Predictions of a model fitted to DFT for real and hypothetical materials (not calculations):

Task: estimate the ML-DFT-r2SCAN result for amorphous In0.59Ga0.17Al0.15Sn0.09O1.545 (remark: a learned potential made the glass).
Answer: static dielectric constant 14.3

Q: What does ML-DFT-r2SCAN give for amorphous Al0.56B0.25Ba0.19OxNy (N/(N+O) = 0.06) (remark: a learned potential made the glass)?
A: The static dielectric constant is 8.5.

Q: What does ML-DFT-r2SCAN give for amorphous Al0.48Ta0.29Si0.23OxNy (N/(N+O) = 0.28) (remark: a learned potential made the glass)?
A: The static dielectric constant is 11.3.

Task: estimate the ML-DFT-r2SCAN result for amorphous Ag38Bi34Te28 (remark: a learned potential made the glass).
Answer: static dielectric constant 30.9

Q: What does ML-DFT-r2SCAN give for amorphous Ti79Zr21 oxide (remark: a learned potential made the glass)?
A: The static dielectric constant is 30.2.

Task: estimate the ML-DFT-r2SCAN result for amorphous Zn88Ni12 oxide (remark: a learned potential made the glass).
Answer: static dielectric constant 12.3

Q: What does ML-DFT-r2SCAN give for amorphous Hf0.44Mg0.39Si0.17O1.61 (remark: a learned potential made the glass)?
A: The static dielectric constant is 13.1.

Task: estimate the ML-DFT-r2SCAN result for amorphous Si64Na36 oxynitride with 27% N (remark: a learned potential made the glass).
Answer: static dielectric constant 6.55

Q: What does ML-DFT-r2SCAN give for amorphous Ti0.58Y0.35Si0.07O1.825 (remark: a learned potential made the glass)?
A: The static dielectric constant is 22.8.

Q: What does ML-DFT-r2SCAN give for amorphous Ti0.66Nb0.34O2.17 (remark: a learned potential made the glass)?
A: The static dielectric constant is 29.5.

Task: estimate the ML-DFT-r2SCAN result for amorphous Mo53Hf40Co7 oxynitride with 45% N (remark: a learned potential made the glass).
Answer: static dielectric constant 23.2

Task: estimate the ML-DFT-r2SCAN result for amorphous Nb0.58Ba0.42O1.87 (remark: a learned potential made the glass).
Answer: static dielectric constant 15.7

Task: estimate the ML-DFT-r2SCAN result for amorphous Ti0.9B0.1O1.95 (remark: a learned potential made the glass).
Answer: static dielectric constant 28.3

Task: estimate the ML-DFT-r2SCAN result for amorphous Si0.45Y0.34B0.12Al0.09O1.725 (remark: a learned potential made the glass).
Answer: static dielectric constant 8.7

Task: estimate the ML-DFT-r2SCAN result for amorphous Al53Si30B14Pd3 oxide (remark: a learned potential made the glass).
Answer: static dielectric constant 6.10

Task: estimate the ML-DFT-r2SCAN result for amorphous Sn56S34Ga10 oxide (remark: a learned potential made the glass).
Answer: static dielectric constant 10.3